Calculated results with some random noise added

crystal	symmetry	case	theory	remark	result
monoclinic HfO2	P21/c	In_Hf-Mg_Hf pair	approximate HSE06	the host may rearrange around In_Hf–Mg_Hf(0)	binding energy of the neutral pair 1 eV
θ-Al2O3	-	F at an O site paired with Ga in place of one Al atom	approximate HSE06	-	Fermi-level-dependent binding energy at the conduction band's bottom 1.58 eV